Estimates for ideal, clean interfaces

## Pm-3m HoMg(110) on P21/m HfTe3(001)
ML-estimated r²SCAN+rVV10 results
work of separation per unit area: 1.71 J/m2

## potassium chloride (100)/calcium oxide (100) interface
ML-estimated r²SCAN+rVV10 results
work of separation per unit area: 0.31 J/m2

## rubidium hexachloroplumbate (111)/magnesium silicon arsenide (100) interface
ML-estimated r²SCAN+rVV10 results
work of separation per unit area: 1.54 J/m2

## titanium diboride (10-12)/copper gallium oxide (01-12) interface
ML-estimated r²SCAN+rVV10 results
remark: this method failed a lab check: work of separation
work of separation per unit area: 2.99 J/m2

## P63/mmc Tc(10-10) on P-3m1 HfS2(0001)
ML-estimated r²SCAN+rVV10 results
remark: this method failed a lab check: work of separation
work of separation per unit area: 1.62 J/m2

## platinum silicide (100)/titanium aluminum carbide 312 (0001) interface
ML-estimated r²SCAN+rVV10 results
work of separation per unit area: 4.4 J/m2

## zinc(0001)/RbTmO2(0001) interface
ML-estimated r²SCAN+rVV10 results
remark: this method failed a lab check: work of separation
work of separation per unit area: 0.37 J/m2

## Zr5Al3C(10-10)/niobium(100) interface
ML-estimated r²SCAN+rVV10 results
work of separation per unit area: 3.53 J/m2

## bismuth ruthenate (100)/Ba2OTe(001) interface
ML-estimated r²SCAN+rVV10 results
remark: this method failed a lab check: work of separation
work of separation per unit area: 1.13 J/m2

## Ir(111) on CoSi(110) (FeSi structure)
ML-estimated r²SCAN+rVV10 results
remark: this method has passed no lab check, and failed one on pairs that react
interface separation energy: 4.06 J/m2

## chromium(110)/zinc metatitanate (0001)
ML-estimated r²SCAN+rVV10 results
remark: this method failed a lab check: a work of adhesion's change between two substrates
interface separation energy: 1.23 J/m2

## hafnium triselenide (001)/rubidium iodide (110) interface
ML-estimated r²SCAN+rVV10 results
work of separation per unit area: 0.25 J/m2

## P-62m Pd2Si(11-21) on C2/m CoGe(100)
ML-estimated r²SCAN+rVV10 results
work of separation per unit area: 2.83 J/m2

## dititanium oxide (10-10)/zirconium digermanide (001) interface
ML-estimated r²SCAN+rVV10 results
work of separation per unit area: 3.69 J/m2

## Co2FeAl(110)/copper aluminum diselenide (110) interface
ML-estimated r²SCAN+rVV10 results
remark: this method failed a lab check: work of separation
work of separation per unit area: 1.69 J/m2